Task: estimate the ML-r²SCAN with HSE06 band edges result for an interstitial H atom (Hᵢ) in Al₆Ge₅ (space group R-3c) (growth conditions giving the lowest defect formation energy) (remark: further charges may be stable).
Answer: charge-state +1 formation energy (E_F at the VB maximum) 0.98 eV

Q: What does ML-r²SCAN with HSE06 band edges give for an interstitial H atom (Hᵢ) in Al₂GeO₅ (space group Pnma) (growth conditions giving the lowest defect formation energy) (remark: further charges may be stable)?
A: The charge-state +1 formation energy (E_F at the VB maximum) is -2.15 eV.

Task: estimate the ML-r²SCAN+rVV10 with HSE06 band edges result for substitutional F on the O site (F(O)) in CaSiO₃ (space group Imma) (growth conditions giving the lowest defect formation energy) (remark: further charges may be stable).
Answer: charge-state +1 formation energy (E_F at the VB maximum) -2.69 eV

Q: What does ML-r²SCAN with HSE06 band edges give for substitutional Al on the Mg site (Al(Mg)) in ordered Hg₀.₅Mg₀.₅O (space group Pna2₁) (growth conditions giving the lowest defect formation energy) (remark: further charges may be stable)?
A: The charge-state +1 formation energy (E_F at the VB maximum) is -1.79 eV.

Task: estimate the ML-r²SCAN with HSE06 band edges result for Cl on Te's site in BaGeTeO6 (space group P312) (in the growth that favours it most) (remark: further charges may be stable).
Answer: charge-state +1 formation energy (E_F at the VB maximum) 2.34 eV

Q: What does ML-r²SCAN with HSE06 band edges give for substitutional vanadium on the Cu site in CuScO₂ (space group R-3m) (growth conditions giving the lowest defect formation energy) (remark: further charges may be stable)?
A: The charge-state +1 formation energy (E_F at the VB maximum) is 2.27 eV.

Q: What does ML-r²SCAN with HSE06 band edges give for substitutional Zr on the Sc site (Zr(Sc)) in Sc₂S₃ (space group C2/m) (growth conditions giving the lowest defect formation energy) (remark: further charges may be stable)?
A: The charge-state +1 formation energy (E_F at the VB maximum) is -1.68 eV.

Q: What does ML-r²SCAN with HSE06 band edges give for substitutional Sr on the Ag site (Sr(Ag)) in AgBiSe₂ (space group R-3m) (growth conditions giving the lowest defect formation energy) (remark: further charges may be stable)?
A: The charge-state +1 formation energy (E_F at the VB maximum) is 0.14 eV.

Q: What does ML-r²SCAN with HSE06 band edges give for Cl on O's site in La2O2Se (space group P-3m1) (in the growth that favours it most) (remark: further charges may be stable)?
A: The charge-state +1 formation energy (E_F at the VB maximum) is -1.04 eV.

Task: estimate the ML-r²SCAN with HSE06 band edges result for substitutional Hf on the Sm site (Hf(Sm)) in CsSm(CO₃)₂ (space group C2/c) (growth conditions giving the lowest defect formation energy) (remark: further charges may be stable).
Answer: charge-state +1 formation energy (E_F at the VB maximum) -2.40 eV

Task: estimate the ML-r²SCAN+rVV10 with HSE06 band edges result for substitutional Tm on the Cd site (Tm(Cd)) in Mg₂CdSe₃ (space group Cc) (growth conditions giving the lowest defect formation energy) (remark: further charges may be stable).
Answer: charge-state +1 formation energy (E_F at the VB maximum) -0.78 eV

Q: What does ML-r²SCAN+rVV10 with HSE06 band edges give for Pd on Zn's site in Zn2BeTe3 (space group Cmc21) (in the growth that favours it most) (remark: further charges may be stable)?
A: The charge-state +1 formation energy (E_F at the VB maximum) is 1.43 eV.